Machine-learning estimates, not calculations

Compound & Theory & Remark & Work of separation [J/m²] \\
\hline
orthorhombic NdBO$_3$(101)/monoclinic HfZrO$_4$(001) [ferroelectric hafnia (100)] interface & surrogate r2SCAN+rVV10 & - & 1.7 \\
MgAl$_2$O$_4$(001) with a La(001) overlayer & surrogate r2SCAN+rVV10 & this method failed a lab check: a work of adhesion's change between two substrates & 0.7 \\
R-3c Ga2O3(01-12) on P2/c GdTaO4(001) & surrogate r2SCAN+rVV10 & - & 2.3 \\
cubic Pd$_3$Sn(100)/orthorhombic CoGe$_2$(111) interface & surrogate r2SCAN+rVV10 & - & 3.5 \\
orthorhombic ZrGe(110)/cubic HgF$_2$(100) interface & surrogate r2SCAN+rVV10 & this method failed a lab check: work of separation & 3.5 \\
cubic ScPd$_3$(100)/trigonal Ni$_2$In$_3$(10$\bar{1}$0) interface & surrogate r2SCAN+rVV10 & - & 2.8 \\
orthorhombic PrScO$_3$(001)/tetragonal TmOI(001) interface & surrogate r2SCAN+rVV10 & - & 0.6 \\
tetragonal Nb$_3$Si$_2$(110)/orthorhombic Cu$_2$SnTe$_3$(010) interface & surrogate r2SCAN+rVV10 & - & 2.5 \\
hexagonal Pm(0001)/cubic TiPtSn(110) interface & surrogate r2SCAN+rVV10 & this method failed a lab check: work of separation & 2.9 \\
tetragonal TaNi$_2$(110)/cubic TmMg(100) interface & surrogate r2SCAN+rVV10 & - & 3.5 \\
tetragonal MnPd(101)/orthorhombic FeB(001) interface & surrogate r2SCAN+rVV10 & - & 3.1 \\
Cmcm YGe3(001) on R-3m CsICl2(11-20) & surrogate r2SCAN+rVV10 & this method failed a lab check: work of separation & 0.7 \\
hexagonal C(0001)/cubic TbZn(100) interface & surrogate r2SCAN+rVV10 & - & 1.5 \\
cubic Li$_2$Te(111)/cubic RbAu(110) interface & surrogate r2SCAN+rVV10 & - & 0.4 \\
cubic PrH$_2$(111)/tetragonal NbIr(110) interface & surrogate r2SCAN+rVV10 & - & 2.7 \\
cubic K(110)/cubic LiZn(110) interface & surrogate r2SCAN+rVV10 & - & 0.7 \\
R-3m Bi2GeTe4(0001) on F-43m GaP(110) & surrogate r2SCAN+rVV10 & - & 0.3 \\
orthorhombic TiGe$_2$(001)/tetragonal ZrO$_2$(001) interface & surrogate r2SCAN+rVV10 & this method failed a lab check: work of separation & 1.5 \\
Fd-3m MgCu2(111) on P-4m2 InGaAs2(100) [zincblende (110)] & surrogate r2SCAN+rVV10 & this method failed a lab check: work of separation & 1.6 \\
tetragonal Pd$_4$S(110)/tetragonal TaO$_2$(100) interface & surrogate r2SCAN+rVV10 & - & 1.6 \\
cubic Ag(110)/cubic Lu$_2$Ti$_2$O$_7$(110) interface & surrogate r2SCAN+rVV10 & this method failed a lab check: work of separation & 0.7 \\
orthorhombic Ta$_5$B$_6$(010)/hexagonal WB$_2$(0001) interface & surrogate r2SCAN+rVV10 & - & 6.5 \\
Cmcm ScGe2(021) on F-43m CuBr(110) & surrogate r2SCAN+rVV10 & this method failed a lab check: work of separation & 1.2 \\
Pm-3m PrMg(100) on P63/mmc Re(0001) & surrogate r2SCAN+rVV10 & - & 3.2 \\
CuAu(101) on Nb2O5(111) (B-type pentoxide structure) & surrogate r2SCAN+rVV10 & this method failed a lab check: a work of adhesion's change between two substrates & 0.7 \\
orthorhombic PbBr$_2$(100)/orthorhombic SrSi$_6$N$_8$(100) interface & surrogate r2SCAN+rVV10 & - & 1.3 \\
cubic SrMg(111)/tetragonal Nb$_5$Ge$_3$(101) interface & surrogate r2SCAN+rVV10 & - & 2.3 \\
Pnma Ru2Si(010) on F-43m GaSb(110) & surrogate r2SCAN+rVV10 & this method failed a lab check: work of separation & 2.4 \\
C2/m AlNbO4(110) on C2/m Zn2V2O7(021) & surrogate r2SCAN+rVV10 & - & 1.2 \\
hexagonal GaS(0001)/rhombohedral In$_6$WO$_{12}$(12$\bar{3}$$\bar{1}$) interface & surrogate r2SCAN+rVV10 & - & 0.4 \\
cubic Co(110)/rhombohedral Sr$_2$NI(0001) interface & surrogate r2SCAN+rVV10 & this method failed a lab check: work of separation & 0.5 \\
orthorhombic CsO(010)/tetragonal PbTiO$_3$(100) interface & surrogate r2SCAN+rVV10 & - & 1.4 \\